# Neural-network predictions for materials that may not exist (not calculations)

ML-r²SCAN run on Sc6Na2N in P21/c finished: Fermi-surface rms average of vF = 1.50 ×10⁵ m/s
ML-r²SCAN run on Y2CrCu in P-42m finished: Fermi-surface rms average of vF = 3.39 ×10⁵ m/s
ML-r²SCAN run on EuCo4La in P6/mmm finished: Fermi-surface rms average of vF = 2.24 ×10⁵ m/s
ML-r²SCAN run on Cu3Ni12Pd in Cmmm finished: Fermi-surface rms average of vF = 3.92 ×10⁵ m/s